Sr6Sb3P (space group P21/c) by ML-r2SCAN+SOC → spin splitting of the valence band 0.00 meV
potassium scandium titanium sulfide K3Sc3TiS8 (space group C2/m) by ML-r2SCAN+SOC → spin splitting of the valence band 0.00 meV
francium rhodium fluoride FrRhF4 (space group C2/c) by ML-r2SCAN+SOC → spin splitting of the valence band 0.00 meV
BaCa6MnAs2O13 (space group P4bm) by ML-r2SCAN+SOC → spin splitting of the valence band 0.02 meV
cesium zinc arsenide CsZnAs (space group P4/nmm) by ML-r2SCAN+SOC → spin splitting of the valence band 0.00 meV
rubidium silver lutetium fluoride Rb2AgLuF6 (space group I4/m) by ML-r2SCAN+SOC → spin splitting of the valence band 0.00 meV
calcium cerium zirconium phosphide Ca3Ce2ZrP6 (space group C2/m) by ML-r2SCAN+SOC → spin splitting of the valence band 0.00 meV
C2Br2F4 (space group P21/c) by ML-r2SCAN+SOC → spin splitting of the valence band 0.00 meV
cesium rubidium potassium iodide Cs3Rb2KI6 (space group Pc) by ML-r2SCAN+SOC → spin splitting of the valence band 0.05 meV
Sr2AgO2F (space group R-3m) by ML-r2SCAN+SOC → spin splitting of the valence band 0.00 meV
La2Mo3O12 (lanthanum(III) molybdate) (space group Fddd) by ML-r2SCAN+SOC → spin splitting of the valence band 0.00 meV
Na3La3(BO3)4 (space group P21/c) by ML-r2SCAN+SOC → spin splitting of the valence band 0.00 meV